Estimated by a model fitted to DFT

Task: estimate the ML-estimated HSE06 result for Hf-site Ca next to Hf-site Ta in hafnium oxide [Pca2_1].
Answer: binding energy for neutral pair from neutral constituents (positive = bound) 3.7 eV

Q: What does surrogate HSE06 give for C on O's site next to La on O's site in hexagonal La2O3 [P-3m1]?
A: The binding energy for (C_O-La_O) (q = -3) formed from C_O (q = -2) + La_O (q = -1) (positive = bound) is 0.53 eV.

Q: What does ML-estimated HSE06 give for Si-site Be next to Si-site Mg in low quartz (silica)?
A: The binding energy for neutral pair from neutral constituents (positive = bound) is 3 eV.

Task: estimate the ML-HSE06 result for Zr-site Cd next to Hf-site Zn in ordered Hf0.5Zr0.5O2 [Pc] (alloy with ordered site occupancy).
Answer: binding energy for (Cd_Zr-Zn_Hf) (q = -1) formed from Cd_Zr (q = -1) + Zn_Hf (q = 0) (positive = bound) 0.9 eV

Q: What does ML-HSE06 give for interstitial Mn next to interstitial O in monoclinic ZrO2 [P21/c]?
A: The binding energy for neutral pair from neutral constituents (positive = bound) is 2.6 eV.

Q: What does ML-estimated HSE06 give for Al-site Mg next to Na at an interstitial site in corundum (alumina)?
A: The binding energy for (Mg_Al-Na_i) (q = -2) formed from Mg_Al (q = -1) + Na_i (q = -1) (positive = bound) is -0.02 eV.

Q: What does ML-estimated HSE06 give for Si-site Pt next to H at an interstitial site in beta-silicon carbide?
A: The binding energy for neutral pair from neutral constituents (positive = bound) is 2.77 eV.